crystal  functional  remark  static dielectric constant
amorphous Se52N29H19 at 2.564 g/cm³  ML-DFT-r2SCAN  a learned potential made the glass  10.6
amorphous Ti72Al17Si6Ni5 oxynitride with 47% N  ML-DFT-r2SCAN  a learned potential made the glass  27.4